Values estimated by a neural network for possibly hypothetical materials:

ML-r2SCAN+rVV10 with HSE06 band edges run on hexagonal AlN (10-10) deposited on orthorhombic Sb2S3 (100) finished: band offset VBM(AlN) − VBM(Sb2S3) = -1.2 eV
ML-r2SCAN+rVV10 run on TiO2 (100) [P4_2/mnm] covered by rhombohedral MgB9N (0001) (remark: this method failed a lab check) finished: work per unit area to separate the interface into two free surfaces = 1.7 J/m^2
ML-r2SCAN meta-GGA run on GaPd3 (Pnma, No. 62), (210)-oriented surface finished: work function Φ = 4.8 eV
ML-r2SCAN meta-GGA run on OsAsS (P21/c) finished: mean linear CTE at 300 K = 5 10⁻⁶/K
ML-r2SCAN+rVV10 run on AgMg (110) bonded to Fe2P-structured Pd2Si (0001) (remark: this method failed a lab check) finished: reversible work per unit area to separate the interface into two free surfaces = 2.4 J/m^2
ML-r2SCAN, quasi-harmonic to first order run on C3H8NO5P (P2_1/c, No. 14) finished: mean linear thermal expansion coefficient at 300 K from r2SCAN = 21 10⁻⁶/K
ML-r2SCAN meta-GGA run on Ti3Zr3Ge2 (P6_3/mmc, No. 194) finished: ρ(300 K) = 76 uOhm cm
ML-r2SCAN meta-GGA run on HgCd2SiTe3S (Cm, No. 8) finished: shear modulus = 15 GPa
ML-r2SCAN and r2SCAN+rVV10 run on Rb2Pt(OH)6 (I41/a) finished: high-frequency dielectric constant = 2.9
ML-r2SCAN meta-GGA run on La5Te6 (C2/m, No. 12) finished: E_form = -1.9 eV atom⁻¹
ML-r2SCAN meta-GGA run on Pd5In3 (Cmmm), In and Pd on each other's sites, charge: 0 finished: energy cost of swapping two nearby atoms = 1.0 eV
ML-HSE06 hybrid DFT run on Rb4SiO4 (P42/n), interstitial O (remark: further charges may be stable) finished: (+/0) charge transition level above the VBM = 0.4 eV
ML-HSE06 + spin-orbit coupling run on In0.5625Al0.125Ga0.3125As/InP interface on a (001) AlAs0.3125Sb0.6875 substrate (remark: this method failed a lab check) finished: band offset CBM(InP) − CBM(In0.5625Al0.125Ga0.3125As) = 0.3 eV
ML-RPBE run on HgCr2Hf2Li2S8 (P-1, No. 2), (010)-oriented surface finished: RPBE-calculated oxygen adsorption energy ΔE_O* = 0.7 eV
ML-BEEF-vdW, on RPBE's structures run on Pd2YBa (Pmmn, No. 59), (012)-oriented surface finished: energy of adsorption E_ad of chlorine at the BEEF-vdW level = -2.7 eV
ML-r2SCAN meta-GGA run on BiK10La (Pmmm, No. 47) finished: predicted VBM–CBM gap = 0.0 eV
ML-r2SCAN with HSE06 band edges run on MoN/diamond (110) stack (remark: this method failed a lab check) finished: n-type Schottky barrier = 4.1 eV
ML-r2SCAN+rVV10 run on SnFr2I6 (Fm-3m, No. 225) finished: CBM effective mass = 0.26 mₑ
ML-HSE06 hybrid DFT run on Pt4Ga2In6Ca3Ba9 (Pnma, No. 62) finished: predicted VBM–CBM gap = 0.0 eV
ML-r2SCAN+U run on NiCa3O6 (Cmmm, No. 65) finished: E_form = -2.1 eV atom⁻¹
ML-r2SCAN meta-GGA run on Hg3Ca (Ia-3d, No. 230) finished: shear modulus = 12 GPa
an ML model of a dielectric-dependent hybrid + spin-orbit coupling run on Ba0.5Pb0.5Hf0.75Ti0.25O3/Ba0.5Sr0.5Hf0.25Ti0.75O3 interface on a (001) Ca0.5Pb0.5Zr0.5Hf0.5O3 substrate (remark: this method failed a lab check) finished: band offset VBM(Ba0.5Pb0.5Hf0.75Ti0.25O3) − VBM(Ba0.5Sr0.5Hf0.25Ti0.75O3) = 0.4 eV
ML-r2SCAN and r2SCAN+rVV10 run on C2O3 (P212121) finished: high-frequency dielectric constant = 2.4
ML-r2SCAN with HSE06 band edges run on B11O15N (P1, No. 1), N_{O} defect (remark: further charges may be stable) finished: (0/-) charge transition level above the VBM = 2.8 eV
ML-r2SCAN meta-GGA run on Ni2Y4C5 (Pmm2, No. 25) finished: shear modulus = 78 GPa
ML-HSE06 hybrid DFT run on glassy Sb35Te65 (remark: a learned potential made the glass) finished: predicted E_gap (excl. tail states) = 1.2 eV
ML-r2SCAN+D4 run on AgGaCdZn3S6 (P1, No. 1) finished: average lattice thermal conductivity κ_L at 300 K without isotope scattering (Boltzmann transport equation, r2SCAN) = 3 W m-1 K-1
ML-r2SCAN meta-GGA run on Zn5Sm (P6/mmm, No. 191), neutral Va_{Zn} defect, Zn-rich finished: formation enthalpy = 0.9 eV
ML-r2SCAN+rVV10 with HSE06 band edges run on Pd (111) bonded to K-terminated cubic perovskite-structured KMgF3 (001) finished: n-type Schottky barrier = 5.9 eV
ML-r2SCAN meta-GGA run on GaGeSe (P3m1) finished: bulk elastic modulus = 28 GPa
ML-RPBE run on Zr2SiC (P6_3/mmc, No. 194), (0001)-oriented surface finished: RPBE-calculated chlorine adsorption energy ΔE_Cl* = -3.0 eV
ML-HSE06 hybrid DFT run on C10H10Br2N2O3 (P-1, No. 2) finished: high-frequency dielectric constant = 2.9